Machine-learning estimates, not calculations

formula & symmetry & system & method & result \\
\hline
diamond-cubic Si & Fd-3m, cubic & bromine–vacancy pair moving on the silicon sublattice, +2 charge state & ML-HSE06 & migration barrier 2.13 eV \\
C & Fd-3m, cubic & defect pair of substitutional gallium and substitutional oxygen & ML-estimated HSE06 & pair binding energy for neutral pair from neutral constituents (positive if bound) 5.39 eV \\